Predictions of a model fitted to DFT (not simulated directly)

trigonal ZnGeS2 in P3m1, No. 156, Zn and Ge on each other's sites, charge: 0 by ML-r2SCAN+rVV10 => E_f (close antisite pair) 0.48 eV
InAs0.4375P0.5625/Zn0.25Cd0.3125Mg0.4375S0.75Se0.25 heterojunction (substrate: InP(001)) by ML-HSE06 + SOC (remark: this method failed a lab check) => ΔEc (Zn0.25Cd0.3125Mg0.4375S0.75Se0.25 relative to InAs0.4375P0.5625) 0.57 eV
rhombohedral KSr3RuO6 in R-3c, No. 167 by ML-r2SCAN meta-GGA (remark: without LO-TO splitting) => ω_max(Γ) 632 cm-1
In0.3125Ga0.6875Sb/In0.875Al0.125Sb heterojunction (substrate: GaSb(001)) by ML-HSE06 + SOC (remark: this method failed a lab check) => ΔEv (In0.3125Ga0.6875Sb relative to In0.875Al0.125Sb) -0.11 eV
orthorhombic BeZr2O5 in Cmcm, No. 63, (100) surface plane, from the bulk band edges by ML-HSE06 hybrid DFT => IP 7.20 eV
Fm-3m Ba2MgWO6(110) on P63mc AlN(0001)A by ML-r2SCAN+rVV10 (remark: this method failed a lab check) => separation work 2.32 J/m^2
GaAs/AlAs0.25Sb0.75 heterojunction (substrate: InP(001)) by ML-HSE06 + SOC (remark: this method failed a lab check) => ΔEv (GaAs relative to AlAs0.25Sb0.75) -0.06 eV
orthorhombic KCdScCl6 in Pmma, No. 51 by ML-r2SCAN+rVV10 => me* 6.7 mₑ